Task: estimate the ML-HSE06 result for MnBiSe2Cl [Pnma].
Answer: electronic dipole polarizability 21.1 Å³ per formula unit

Q: What does ML-r2SCAN give for Ag3NaS3O6F4 [R-3]?
A: The electronic dipole polarizability is 23.2 Å³ per formula unit.

Q: What does ML-HSE06 give for C11H16O8 [P21]?
A: The electronic dipole polarizability is 21.4 Å³ per formula unit.

Q: What does ML-HSE06 give for MnTaScLaO6 [P-1]?
A: The electronic dipole polarizability is 17.1 Å³ per formula unit.